Estimates, from a fitted model

# ML-estimated bulk modulus [gigapascals]; ML-estimated thermal conductivity [W/(m K)]
Ce3Hg6Mo6Cl2O26: 72, 1.20
O26V8Zr3: 45.2, 3.66
B3N7Zr3: 182, 11.1
Ru4SSb12: 99, 2.18
C2CoMo: 293, 28.6
P6/mmm NH4Sb4O6Br: 30.2, 1.15
FSeSm: 91, 3.13
NdPt2CO2: 150, 6.9
manganese monochloride: 25.6, 2.65
TiAl0.15Si1.85: 138, 26.5
Cs0.96Rb0.04O1.87: 18.3, 0.92
Fe0.93Ni0.07: 150, 57
Co2O: 163, 18.6
MoO8W2: 115, 5.7
TbInAs6Pt3Au2: 124, 4.91
O21Sb2Se6: 24.8, 2.42
F4KZn: 41.3, 2.21
Fe4P12V: 156, 10.0
GeMgSe2: 45.4, 1.98
SmScH: 58, 9.7
Ca1.01Sn1.01Fe0.01Si0.245Ge0.735O5: 121, 2.46
S7Tb2Te4Ti4: 40.2, 1.83
MnSi3: 143, 8.3
MnSb2Zr: 59, 11.9